Surrogate-model predictions for real and hypothetical materials (not first-principles results).

- B7Co3SiTa3 (P4/nmm): ML-r2SCAN bulk modulus 294 GPa
- double-layer PbP2Nb4: ML-r²SCAN+rVV10 (remark: this method failed a lab check) work of separation 0.455 J/m²
- Au3Zn deposited on InGaP2(001): ML-r²SCAN with HSE06 band edges (remark: this method failed a lab check) electron barrier 1.02 eV
- tetragonal CuInS2(101)/trigonal SiO2(10-10) heterostructure, coincidence cell 2: ML-r²SCAN+rVV10 with HSE06 band edges valence offset (film less substrate) 3.65 eV
- GaNbO3 (R-3): ML-r²SCAN+U hole mass 0.52 m_e
- B12CaNbTa2Y2 (Cmcm), (010) surface: ML-r2SCAN work function 3.00 eV
- Lu3Ru4Ta (Im-3m): ML-r2SCAN formation energy -0.56 eV/atom
- crystalline Hf3NbC4/a-Al2O3 interface: ML-r2SCAN (remark: a learned potential made the glass; this method failed a lab check) effective work function 4.07 eV